Compound, Symmetry, Case, Functional, Valence band maximum below the vacuum level [eV]
(111) Mg₃YP₃ surface, "P1̄, no. 2", from the bulk band edges, ML-r2SCAN+rVV10, 4.18
Si4Te2S3O3, Cmc21, "(201) surface, from the bulk band edges", ML-HSE06, 6.74
(21̄1̄2) Co₂V₆Mg₄O₂₁ surface, "P312, no. 149", from the bulk band edges, ML-r²SCAN, 7.37
(101̄0) ZrMnSe₃ surface, "P3̄1c, no. 163", from the bulk band edges, ML-r2SCAN+rVV10, 5.60
(110) Ca₂MgCoP₃WO₁₅ surface, "C2/c, no. 15", from the bulk band edges, ML-r2SCAN+U, 7.59
(111̄) Hf₃Sr₂O₈ surface, "C2/m, no. 12", from the bulk band edges, ML-r²SCAN, 6.37
GeSb2O6, C2/c, "(021) surface, from the bulk band edges", ML-r²SCAN, 6.61
(101̄0) PbTlBr₃ surface, "P6₃/mmc, no. 194", from the bulk band edges, ML-r2SCAN+U+rVV10, 6.21
(112̄0) NiMgO₂ surface, "R3̄m, no. 166", from the bulk band edges, ML-r²SCAN, 5.31
(111) CrSb₂F₁₂ surface, "P1̄, no. 2", from the bulk band edges, ML-HSE06, 7.97
(131) CdZn₅S₆ surface, "C2/m, no. 12", from the bulk band edges, ML-HSE06, 6.09
(102̄) alpha-LaSc₃B₄O₁₂ surface, -, from the bulk band edges, ML-r²SCAN, 6.95
MgCN2, I-42d, "(211) surface, from the bulk band edges", ML-HSE06, 6.96
(100) BiLiKCl₅ surface, "C2/c, no. 15", from the bulk band edges, ML-r2SCAN+rVV10, 7.05
(110) Ag₅GeO₄ surface, "Pnnm, no. 58", from the bulk band edges, ML-HSE06, 6.23
(111) CuGaC₄N₄ surface, "P4̄3m, no. 215", from the bulk band edges, ML-HSE06, 7.96